According to ML-r2SCAN meta-GGA, La$_{6}$Sc$_{18}$Ti$_{15}$Bi$_{4}$Se$_{5}$ (C2/m) has a bulk modulus of 70 GPa.
At the ML-HSE06 hybrid DFT level, the $\mathrm{Sm_{K}}$ defect in K$_{2}$TeO$_{4}$ (I4/mmm) (remark: further charges may be stable; 4f levels left out) shows a transition level above valence band (+1/0) of 2.9 eV.
At the ML-r2SCAN meta-GGA level, the (110) BaPdGe surface (P2$_{1}$3) shows an adsorption energy of S by r2SCAN of -2.3 eV.
According to ML-r2SCAN meta-GGA, Ba$_{4}$SrMg$_{5}$ (P4/mmm) has a predicted band gap of 0.0 eV.
According to ML-r2SCAN+rVV10, Tl$_{3}$SbS$_{4}$ (Cmc2$_{1}$) has a mean lattice thermal conductivity with one isotope of each element at 300 K by the Boltzmann equation in r2SCAN of 0.4 W/(m K).
According to ML-r2SCAN meta-GGA, the (110) MgSO$_{4}$ surface (P2$_{1}$/c) has an ionization energy of 8.1 eV.
According to ML-r2SCAN+rVV10 with HSE06 band edges, the Pb(111)–Sr-terminated SrSnO$_{3}$(010) (orthorhombic perovskite type) interface has an electron barrier of 0.6 eV.
At the ML-r2SCAN+U level, Ni$_{3}$V$_{2}$O$_{8}$ (P1) shows a hole mass of 5 m_e.
At the ML-r2SCAN with HSE06's shift level, melt-quenched amorphous Ba$_{51}$As$_{25}$Te$_{24}$ (at.%) (remark: a learned potential made the glass; this method failed a lab check) shows a predicted Tauc gap of 1.9 eV.
At the ML-r2SCAN with HSE06 band edges level, Ga on Mg's site in Mg2PN3 (Cmc21) (remark: further charges may be stable) shows a transition level above valence band (+1/0) of 4.0 eV.
According to ML-r2SCAN meta-GGA, SrMg$_{2}$P$_{2}$ (P-3m1) has a bulk modulus of 58 GPa.
According to ML-r2SCAN meta-GGA, EuN₄In (P-6m2) has a bulk modulus of 76 GPa.
According to ML-r2SCAN+rVV10, K$_{3}$GdI$_{3}$Br$_{3}$ (R3) has a predicted band gap of 2.9 eV.
At the ML-r2SCAN meta-GGA level, ScZr$_{2}$As$_{3}$ (P4/nmm) shows a predicted band gap of 0.0 eV.
According to ML-r2SCAN+rVV10, C$_{13}$H$_{9}$Fe$_{2}$NO$_{6}$S (P-1) has a predicted band gap of 2.4 eV.
According to ML-r2SCAN meta-GGA, Zr in the Al matrix (T = 750 K) has a free energy of segregation to grain boundaries of -0.4 eV.
At the ML-r2SCAN meta-GGA level, the (112) NbCd$_{6}$Pd$_{4}$Pt surface (I4mm) shows a work function of 4.3 eV.
According to ML-GGA-PBEsol, WRhPt6 (I4/mmm) has a phonon-limited resistivity at 300 K of 22 μΩ cm.
At the ML-r2SCAN with HSE06 band edges level, N on O's site in C13H14O3S (P-1) (in the growth that favours it most) (remark: further charges may be stable) shows a formation energy with Fermi level in mid gap of 1.5 eV.
According to ML-r2SCAN+rVV10, melt-quenched amorphous As$_{6}$Sb$_{41}$Te$_{21}$Se$_{32}$ (at.%) (remark: a learned potential made the glass) has a density of 5.5 g/cm³.
According to ML-r2SCAN meta-GGA, Cr$_{2}$MnGe$_{2}$ (C2/m) has a shear modulus of 55 GPa.
According to ML-HSE06 + SOC, the interface of Ga$_{0.5625}$Al$_{0.4375}$Sb with Ga$_{0.0625}$Al$_{0.9375}$Sb on a (001) GaSb substrate (remark: this method failed a lab check) has a hole barrier from the first layer into the second of 0.2 eV.
According to ML-r2SCAN meta-GGA, AlZr4Se8 (F-43m) has a formation energy of -1.5 eV per atom.
At the ML-r2SCAN meta-GGA level, the (110) SiSb$_{4}$Se$_{4}$ surface (I-4) shows an ionization energy of 5.0 eV.
At the ML-RPBE level, the (0001) CaPt$_{12}$Co$_{20}$Mg$_{3}$ surface (R-3) shows an adsorption energy of C by RPBE of 2.8 eV.
At the ML-HSE06 hybrid DFT level, amorphous Sb93Ta7 oxynitride with 40% N (remark: a learned potential made the glass) shows a predicted gap with tail states of 2.5 eV.
According to ML-r2SCAN meta-GGA, Hf$_{3}$SnN (Cmcm) has a bulk modulus of 158 GPa.
At the ML-r2SCAN meta-GGA level, amorphous La46Si38Ta16 oxynitride with 39% N (remark: a learned potential made the glass) shows a predicted gap with tail states of 2.9 eV.
At the ML-r2SCAN meta-GGA level, YMg$_{14}$Fe (Pnnm) shows a plasma frequency of 3.5 eV.
According to ML-r2SCAN+rVV10, HgZn3Te4 (Pmn21) (at 300 K) has an isotopically pure lattice thermal conductivity of 2.7 W/(m K).
At the ML-r2SCAN+rVV10 level, trigonal GeO$_{2}$(10-10) on top of cubic K$_{2}$O(111) (remark: this method failed a lab check) shows a work of separation of 1.1 J/m².
At the ML-HSE06 + SOC level, the interface of Al$_{0.375}$In$_{0.625}$As with Hg$_{0.3125}$Cd$_{0.1875}$Mg$_{0.5}$Se on a (001) InP substrate (remark: this method failed a lab check) shows a hole barrier from the first layer into the second of 0.7 eV.